compound & space group & method & result \\
\hline
intermetallic TiCr5Ga2 & P-4m2, tetragonal & ML-DFT-r2SCAN & density of states at the Fermi energy 0.570 per eV per atom \\
zinc manganese aluminum oxide ZnMnAlO6 & P-31c, trigonal & ML-r²SCAN+U & volume 9.38 Å³ per atom \\